Approximate values from a learned model for known or invented materials

At the ML-r2SCAN+rVV10 level, Sr2PtAgN (P4/mmm, no. 123) shows a hydrostatic bulk modulus of 64 GPa.
At the ML-r²SCAN level, Y3Sc5TeSe5 (C2/m, no. 12) shows a hydrostatic bulk modulus of 77 GPa.
According to ML-r²SCAN, Mg4RhPt3 (P4/mmm, no. 123) has a hydrostatic bulk modulus of 135 GPa.
According to ML-r²SCAN, Mn4Ni7Sn6 (Im-3m, no. 229) has a hydrostatic bulk modulus of 117 GPa.
According to ML-r2SCAN+U, Y3Cr3Fe3PdO15 (P212121, no. 19) has a hydrostatic bulk modulus of 188 GPa.
At the ML-r²SCAN level, PtInGa (F-43m, no. 216) shows a hydrostatic bulk modulus of 117 GPa.
According to ML-r2SCAN+rVV10, ScAsP2Se6 (R-3, no. 148) has a hydrostatic bulk modulus of 21 GPa.
At the ML-r²SCAN level, Sc3Cu2Ga4 (C2/m, no. 12) shows a hydrostatic bulk modulus of 95 GPa.
At the ML-r²SCAN level, Fe2ScO6 (P-31m, no. 162) shows a hydrostatic bulk modulus of 174 GPa.
According to ML-r2SCAN+rVV10, Y12Bi8Se5S10 (R-3m, no. 166) has a hydrostatic bulk modulus of 51 GPa.
At the ML-r²SCAN level, Ba2Si9Pt14Au5 (Fd-3m, no. 227) shows a hydrostatic bulk modulus of 168 GPa.
According to ML-r2SCAN+rVV10, AgMn2InS4 (I-42m, no. 121) has a hydrostatic bulk modulus of 63 GPa.
According to ML-r²SCAN, TiHfMnIr (F-43m) has a hydrostatic bulk modulus of 217 GPa.
According to ML-r²SCAN, HfTa3Mn4Pt8 (Fm-3m, no. 225) has a hydrostatic bulk modulus of 212 GPa.
According to ML-r²SCAN, Sr2Cu4InGe3 (P-4m2) has a hydrostatic bulk modulus of 76 GPa.
At the ML-r²SCAN level, WIr3Al3Si2 (Cmmm) shows a hydrostatic bulk modulus of 230 GPa.
According to ML-r2SCAN+U, Rb2FeLaO4 (P-3m1, no. 164) has a hydrostatic bulk modulus of 65 GPa.
At the ML-r2SCAN+rVV10 level, Ca2YAgHg2O6 (P21/m, no. 11) shows a hydrostatic bulk modulus of 76 GPa.
At the ML-r²SCAN level, AgBe4SbO7 (P63mc, no. 186) shows a hydrostatic bulk modulus of 208 GPa.
According to ML-r²SCAN, NaZn(SO4)F (C2/c, no. 15) has a hydrostatic bulk modulus of 65 GPa.
According to ML-r2SCAN+rVV10, Tl2Co7B2Te6S12 (P-1, no. 2) has a hydrostatic bulk modulus of 38 GPa.
At the ML-r2SCAN+rVV10 level, Ag2BeI4 (Pmn21) shows a hydrostatic bulk modulus of 21 GPa.
According to ML-r²SCAN, Cu2Ge (Fd-3m, no. 227) has a hydrostatic bulk modulus of 122 GPa.
At the ML-r²SCAN level, Y2NiIn8 (P4/mmm, no. 123) shows a hydrostatic bulk modulus of 67 GPa.